Estimated by a model fitted to DFT

1. TeO2(101) [P41212]/Fe2O3(0001) [R-3c]: surrogate r²SCAN+rVV10 work of separation per unit area 1.21 J m-2
2. NbSi2(0001) [P6222]/FeRh(110) [Pm-3m]: surrogate r²SCAN+rVV10 work of separation per unit area 4.1 J m-2
3. RbSmO2(0001) [R-3m]/BeO2H2(011) [P212121]: surrogate r²SCAN+rVV10 work of separation per unit area 0.24 J m-2
4. Rh(111) [Fm-3m]/Ca3SnO(100) [Pm-3m]: surrogate r²SCAN+rVV10 (remark: this method failed a lab check: work of separation) work of separation per unit area 1.5 J m-2